Estimated by a model fitted to DFT

With ML-HSE06, we obtain for the Be_Hf-C_Hf complex in Hf0.5Zr0.5O2 in hafnia's polar orthorhombic form, with Hf and Zr in alternate (001) planes (remark: shallow levels aren't counted) an energy of the 0/-2 transition below the conduction band bottom of 3.97 eV.
Calculations on the nearest-neighbour pair of the Mn interstitial and F at an interstitial site in 4H-SiC with estimated HSE06 (remark: shallow levels aren't counted) yield a transition level below conduction band (0/-1) of 0.52 eV.
Calculations on the first-neighbour pair formed by C substituting for F and a single Ti atom replacing Ca in fluorite CaF2 with ML-HSE06 (remark: shallow levels aren't counted) yield a distance of the +5/+4 level below the conduction band of 6.19 eV.
Calculations on the Ti_Zr-W_Zr pair in monoclinic ZrO2 with estimated HSE06 (remark: shallow levels aren't counted) yield a distance of the +1/0 level below the conduction band of 1.73 eV.
Calculations on an interstitial Fe atom next to Hf substituting for B in zinc-blende BAs with estimated HSE06 (remark: shallow levels aren't counted) yield a charge transition level (+2/+1) below the conduction band minimum of 1.42 eV.
Calculations on a vacant O site adjacent to one I atom in place of a host O atom in InGaZnO4 (space group P2/m) (an ordered alloy) with ML-estimated HSE06 (remark: shallow levels aren't counted) yield a transition level below conduction band (+3/+1) of 0.83 eV.
With estimated HSE06, we obtain for aluminum substituting for silicon next to an antimony atom occupying a silicon site in alpha-quartz SiO2 (remark: shallow levels aren't counted) a CBM-referenced depth of ε(0/-2) of 2.07 eV.
With estimated HSE06, we obtain for a complex of N in place of one O atom and an extra, interstitial Fe atom in bixbyite In2O3 (remark: shallow levels aren't counted) a +3/+2 thermodynamic level below the CBM of 1.94 eV.